Rough figures, taken from calculations and perturbed at random.

In this work, the (0/-) acceptor level above the valence band for a nitrogen atom occupying a carbon lattice site complexed with a carbon vacancy (N_C–V_C) in 3C-carborundum at the approximate r2SCAN meta-GGA level is 2.3 eV.
In this work, the conduction band lineup (BiOI measured from HfNCl) for BiOI on HfNCl at the approximate r2SCAN+rVV10 with HSE06 band edges level is -0.78 eV.
Within the approximate HSE06 hybrid DFT approximation, the ΔE for impurity transfer (bulk Si → bulk Si₀.₅Ge₀.₅) for Li in an interfacial interstitial site of the Si₀.₅Ge₀.₅/Si(001) heterostructure (1.69×10¹⁴ per cm²) (remark: the alloy is an ordered stand-in) takes the value about 0.05 eV.
The value we adopt for the approximate r2SCAN meta-GGA formation energy ΔEf per vacancy of V_Au-mediated Ta_Au diffusion in fcc gold is 0.47 eV.
